According to ML-r2SCAN meta-GGA, Co3 Th1 (No. 63) has a bulk modulus B of 115 GPa.